Machine-learning estimates for known or invented materials (not first-principles results)

[ML-HSE06] trigonal BaCu2GeTe4 in P3121, Cu-on-Ge antisite defect (CuGe) (remark: further charges may be stable): (0/-1) level relative to the valence band maximum = 0.19 eV
[ML-r²SCAN on a learned potential's paths] ZrIrB in Cmcm, B migration by the interstitial mechanism, path: the easiest: migration barrier = 1.60 eV
[ML-r²SCAN+rVV10] monoclinic O5Sc2Sn2 (010) surface in P2/c: VBM depth below vacuum = 5.17 eV
[ML-r²SCAN] rhombohedral HgMg3O10PTl2 in R-3, temperature: 300: κL (avg., isotopically pure, 300 K, r2SCAN-BTE) = 2.85 W/mK
[ML-RPBE] MgSc4Au5 in P4/mmm, (001) surface: energy of hydrogen adsorption with the revised Perdew–Burke–Ernzerhof (RPBE) functional = -0.18 eV
[ML-r²SCAN] triclinic SrCd(OH)4·H2O in P-1 (remark: without LO-TO splitting): highest-frequency Γ mode without LO–TO splitting = 3775 cm⁻¹
[ML-HSE06] monoclinic Ga2GeIn2O9Zn in C2/m (remark: without LO-TO splitting): highest-frequency Γ mode without LO–TO splitting = 769 cm⁻¹
[ML-r²SCAN with HSE06 band edges] Gd3Si5/β-Ga2O3(100) metal-semiconductor junction (remark: this method failed a lab check; 4f levels left out): ΦBn = 0.08 eV
[ML-r²SCAN] crystalline TaAl on an a-ZrO2 substrate (remark: a learned potential made the glass; this method failed a lab check): effective work function of the metal on the dielectric = 3.73 eV
[ML-r²SCAN+rVV10 with HSE06 band edges] orthorhombic perovskite-type YAlO3(001) with an Ag(001) overlayer: ΦBn = 3.55 eV
[ML-r²SCAN+rVV10] CuAl2-type Ni2B(112) with a Cr(110) overlayer (remark: this method failed a lab check): work of interfacial separation per unit area = 4.43 J/m2
[ML-HSE06] amorphous Sb5Si8S54Se33 (remark: a learned potential made the glass): estimated band gap Eg excluding band-tail states = 2.54 eV
[ML-r²SCAN+rVV10] monoclinic Cl5La2 in P21/m: K0 = 34.3 GPa
[ML-r²SCAN] triclinic ordered CeSi0.5Ge0.5O4 in P-1: κL (avg., isotopically pure, 300 K, r2SCAN-BTE) = 3.6 W/mK
[ML-r²SCAN with HSE06 band edges] Zr2Pd/c-BN(001) metal-semiconductor junction (remark: this method failed a lab check): ΦBn = 3.21 eV
[ML-r²SCAN] orthorhombic PTc2 in Pnma: αV/3 at 300 K = 6.6 ppm/K